Output of a DFT surrogate for possibly hypothetical materials (not simulated directly)

Crystal	Symmetry	Case	Theory	Remark	Ionization energy [eV]
Gd2Tc2O7 (110) surface	Fd-3m, #227	-	ML-DFT-r2SCAN	-	4.03
BaTiO3	Pm-3m	(110) surface	ML-DFT-r2SCAN	-	6.24
Mg2TeS (0001) surface	P63/mmc, #194	-	ML-DFT-r2SCAN	-	5.34
Gd2Be2ZrO7 (100) surface	P-421m, #113	-	ML-DFT-r2SCAN	-	5.78
Li3AlP2 (101) surface	P42/nmc, #137	-	ML-DFT-r2SCAN	-	3.89
SrMgSc2O5	C2/c	(110) surface	ML-DFT-r2SCAN	-	5.20
CaAl2SiO6 (001) surface	P21/m, #11	-	ML-DFT-r2SCAN	-	6.62
calcium orthogermanate (101) surface	P-42m, #111	-	ML-DFT-r2SCAN	-	5.21
lithium niobate (31-42) surface	R-3, #148	-	ML-DFT-r2SCAN	-	7.49
cesium bismuth molybdate (111) surface	P2/c, #13	-	ML-DFT-PBEsol	-	6.80
SrNp3Te3Se4 (111) surface	P42/ncm, #138	-	ML-DFT-r2SCAN	-	4.82
lanthanum vanadate (100) surface	I41/amd, #141	-	ML-r2SCAN+rVV10	-	7.26
strontium dichromate (102) surface	P42/nmc, #137	-	ML-DFT-r2SCAN	-	7.97
Na2Pd(OH)6 (0001) surface	P-3, #147	-	ML-DFT-r2SCAN	-	5.02
GaTaO4	Pbcn	(001) surface	ML-DFT-r2SCAN	-	7.99
Hf2Se3S3 (100) surface	Pm, #6	-	ML-DFT-r2SCAN	-	5.47
CsHoZnSe3 (010) surface	Cmcm, #63	-	ML-r2SCAN+rVV10	4f levels left out	3.00
Zr3CdAg3Se6I9 (10-11) surface	P-3m1, #164	-	ML-r2SCAN+rVV10	-	5.59
KRb4In5Se10 (100) surface	I4/mcm, #140	-	ML-r2SCAN+rVV10	-	5.63
LaAl2As3 (111) surface	Cmc21, #36	-	ML-DFT-r2SCAN	-	4.76
BaTb2HgO5 (111) surface	P4/mbm, #127	-	ML-DFT-r2SCAN	4f levels left out	4.83
Mn2NbV3O12 (011) surface	Pm, #6	-	ML-r2SCAN+U	-	6.53
Rb2HgSnSe4 (11-1) surface	C2, #5	-	ML-DFT-r2SCAN	-	4.95
HgZn2Te2Se	Cmc21	(010) surface	ML-DFT-r2SCAN	-	5.48
In3YN4 (010) surface	Cm, #8	-	ML-r2SCAN+rVV10	-	4.60
strontium carbonate (01-11) surface	P3, #143	-	ML-r2SCAN+U+rVV10	-	5.62
Cu5O5Pa (001) surface	P-1, #2	-	ML-r2SCAN+U+rVV10	-	5.36
RuNb2O6 (211) surface	P42/mnm, #136	-	ML-DFT-r2SCAN	-	5.22
CsB4CN3 (0001) surface	P63/mmc, #194	-	ML-DFT-r2SCAN	-	1.22
Cd2In3Br7	Cmc21	(100) surface	ML-DFT-r2SCAN	-	5.94
Lu4In2O9	P-3c1	(0001) surface	ML-r2SCAN+rVV10	-	5.51
YCuO2	P21/c	(111) surface	ML-r2SCAN+U+rVV10	-	4.48